# Machine-learning estimates for possibly hypothetical materials (not first-principles results)

CdMgS (Cd fraction 0.875)–MgS heterointerface, strained to Cd₀.₃₇₅Mg₀.₆₂₅Se (110) by ML-HSE06 + spin-orbit coupling (remark: this method failed a lab check) -> ΔEv (Cd₀.₈₇₅Mg₀.₁₂₅S relative to MgS) 0.67 eV
ZnSe–In₀.₀₆₂₅Ga₀.₉₃₇₅As₀.₆₂₅Sb₀.₃₇₅ heterointerface, strained to In₀.₇₅Al₀.₂₅P (001) by ML-HSE06 + spin-orbit coupling (remark: this method failed a lab check) -> ΔEv (ZnSe relative to In₀.₀₆₂₅Ga₀.₉₃₇₅As₀.₆₂₅Sb₀.₃₇₅) -1.26 eV
InAs0.25P0.75/Al0.6875Ga0.3125As0.5625P0.4375 on InP(110) by ML-HSE06 + spin-orbit coupling (remark: this method failed a lab check) -> ΔEv (InAs₀.₂₅P₀.₇₅ relative to Al₀.₆₈₇₅Ga₀.₃₁₂₅As₀.₅₆₂₅P₀.₄₃₇₅) 0.05 eV
Hg₀.₃₁₂₅Cd₀.₆₈₇₅S₀.₈₇₅Se₀.₁₂₅–InGaSb (In fraction 0.3125) heterointerface, strained to InP (001) by ML-HSE06 + spin-orbit coupling (remark: this method failed a lab check) -> ΔEv (Hg₀.₃₁₂₅Cd₀.₆₈₇₅S₀.₈₇₅Se₀.₁₂₅ relative to In₀.₃₁₂₅Ga₀.₆₈₇₅Sb) -1.84 eV
GaAsSb (Sb fraction 0.875)–InP heterointerface, strained to MgSe (001) by ML-HSE06 + spin-orbit coupling (remark: this method failed a lab check) -> ΔEv (GaAs₀.₁₂₅Sb₀.₈₇₅ relative to InP) 1.15 eV
AlGaAs (Al fraction 0.6875)–MgS₀.₈₁₂₅Se₀.₁₂₅Te₀.₀₆₂₅ heterointerface, strained to InP (001) by ML-HSE06 + spin-orbit coupling (remark: this method failed a lab check) -> ΔEv (Al₀.₆₈₇₅Ga₀.₃₁₂₅As relative to MgS₀.₈₁₂₅Se₀.₁₂₅Te₀.₀₆₂₅) 1.53 eV
In₀.₆₈₇₅Al₀.₃₁₂₅As₀.₉₃₇₅P₀.₀₆₂₅–CdS heterointerface, strained to InP (110) by ML-HSE06 + spin-orbit coupling (remark: this method failed a lab check) -> ΔEv (In₀.₆₈₇₅Al₀.₃₁₂₅As₀.₉₃₇₅P₀.₀₆₂₅ relative to CdS) 1.31 eV
InGaAs (In fraction 0.125)–In₀.₄₃₇₅Al₀.₁₈₇₅Ga₀.₃₇₅As heterointerface, strained to InP (001) by ML-HSE06 + spin-orbit coupling (remark: this method failed a lab check) -> ΔEv (In₀.₁₂₅Ga₀.₈₇₅As relative to In₀.₄₃₇₅Al₀.₁₈₇₅Ga₀.₃₇₅As) 0.22 eV